Please note that all values here are machine-learned estimates of the indicated method's results, not actual calculations or measurements. Some random noise has been added.

Q: What is the surrogate HSE06 association energy (neutral defects, positive = bound) for a Fe interstitial defect paired with a substitutional Se impurity at the Ge site in zinc blende SiGe (F-43m, no. 216, ordered arrangement of the alloy atoms)? A: 1.2 eV.
For reference, the surrogate HSE06 binding energy (separated minus paired, all defects neutral) for a single zinc atom replacing W and a single rhenium atom replacing W on neighbouring sites in 1L WS2 is 1.2 eV.
Surrogate r2SCAN | one gold atom in an interstitial position at the interface of Si(110) with an overlayer of TiB (remark: an idealized interface) | segregation energy per atom (most stable interface position minus a position inside the semiconductor) | about -2.6 eV
Result for CuZn(110) on CuAl2-structured Ni2B(101) with 7.3 atoms of hydrogen per square nanometre where the two meet (remark: this method has passed no lab check, and failed one on pairs that react), surrogate r²SCAN+rVV10 level, film-substrate work of separation (including relaxation, with the impurity remaining on the surface where it is more stable): 2.55 J/m2.
At the surrogate HSE06 level, the binding energy (positive if they attract) (between neutral defects) for a vanadium atom occupying an In lattice site neighboring W in an interstitial position in bixbyite indium(III) oxide is 2.2 eV.
The surrogate r²SCAN+rVV10 result for the relaxed separation work (lower of the values for leaving the impurity on the film or on the substrate) of AgMg(110) on Mg-terminated aluminium diboride-structured MgB2(0001) with a sheet density of 1.3e15 hydrogen atoms per cm² between them (remark: this method has passed no lab check, and failed one on pairs that react) is 1.1 J/m2.
The predicted pair binding energy (neutral pair from neutral constituents, positive means attraction) for the Cu_i-Zr_i complex in Si, using surrogate HSE06, is 1.1 eV.
Question: For the manganese-vacancy pair (Mn_Sc–Va_O) in cubic Sc2O3, what is the complex binding energy for neutral pair from neutral constituents (positive means attraction) in surrogate HSE06? Answer: 0.9 eV.
[surrogate HSE06] The association energy (neutral pair from neutral constituents, energy cost of separating the pair) for the Cu–Y complex (CuGe–YGe) in diamond-cubic Ge is 1.4 eV.
Surrogate r2SCAN | the K(110)/TaN(110) (rock salt type) stack with aluminum at 1.33 monolayer coverage between the layers (remark: not checked against measurements) | relaxed interfacial work of separation | about 0.99 J/m2
The surrogate HSE06 data give the binding energy Eb for neutral defects (positive means attraction) for chlorine in an interstitial position complexed with manganese at the tin position (Cl_i–Mn_Sn) in α-SnO (P4/nmm) as 1.9 eV.
The surrogate r2SCAN number for the dopant segregation energy of a substitutional selenium atom at the interface that Si(111) forms with NbB (remark: an idealized interface) is -2.2 eV.
Using surrogate r2SCAN, we find that the best-site segregation energy (interface minus semiconductor interior) for HfGe on Si(111) with a single molybdenum interstitial at the interface (remark: an idealized interface) is -3.0 eV.
